Crystal & Space group & Method & Shear modulus [GPa] \\
\hline
Ag₃Hg & Amm2 & ML-r²SCAN & 22 \\